Estimates, from a fitted model

# ML-estimated energy gap [eV]; ML-estimated shear modulus [GPa]
Co2O3 = 1.51 110
AgGaSn2Se6 = 1.63 15
As4Pb9S14.85Se0.15 = 1.59 14
Si0.9Ge0.1O2 = 7.74 42
orthorhombic Ba2GdAlTe5 (Cmc2_1) = 1.52 17
SbCd2N3 = 1.10 47
KAu(BrO3)4 = 2.81 11
Nd3Te(ClO2)3 = 3.64 40
ErAgTe2 = 1.23 22
MnFeTeO6 = 1.94 90
K2Cd1.9Mn0.1Te3 = 1.96 9
K2LiDyBr6 = 5.35 9
Li3FeP2 = 0.76 34
Ga1.1In0.9O3 = 3.47 80
Sb4H6O4Ir = 1.89 15
SrCu0.92V0.08SF = 2.50 36
NbReO4 = 1.03 100
ZnIn2Se2.51Te1.49 = 1.69 18
Na5Ga3Ag6Te6S4 = 1.60 12
Ca2MgP2H4O9S = 6.11 39
LiInBr4 = 4.18 7.2
HfMgN2 = 2.58 150
W0.98Mo0.02S2 = 2.07 42
Be0.75Zn0.25O = 6.94 110
LaO0.43F0.57BiSSe = 0.77 30
Ir1.2Ru0.8O3 = 0.93 78
MgScGaTe4 = 0.91 16
Re4P6S1.2O1.8 = 1.07 90
Tl3Na3S10 = 2.07 10
TlIn0.75Ga0.25Te2 = 0.85 14
Mg2Ge0.08Si0.92 = 0.81 48
Sc0.65Pr0.35TaO4 = 4.56 75